Estimated by a model fitted to DFT

At the ML-estimated r²SCAN+rVV10 level, a VN(100)/NdHg(111) junction shows a work of separation of 1.77 J/m².
At the ML-estimated r²SCAN+rVV10 level, V-terminated VB$_2$(0001) covered by La(001) (remark: this method has passed no lab check, and failed one on pairs that react) shows a work of separation of 2.83 J/m².
At the ML-estimated r²SCAN+rVV10 level, a NdPt$_2$(111)/tetragonal MoO$_2$(101) junction shows a work of separation of 3.36 J/m².
At the ML-estimated r²SCAN+rVV10 level, a CoGa$_3$(111)/LiGa(111) junction shows a work of separation of 1.53 J/m².
At the ML-estimated r²SCAN+rVV10 level, a BaMgF$_4$(010)/InGaO$_3$(11$\bar{2}$0) junction shows a work of separation of 0.75 J/m².
According to ML-estimated r²SCAN+rVV10, a Cu$_3$Al(001)/V$_3$Sn(110) junction has a work of separation of 3.83 J/m².
According to ML-estimated r²SCAN+rVV10, a CdP$_2$(100)/Ca$_3$Ti$_2$O$_7$(100) junction has a work of separation of 0.77 J/m².
According to ML-estimated r²SCAN+rVV10, P-31c Ti3O(0001) on Cmce Ga(100) has a work of separation of 3.43 J/m².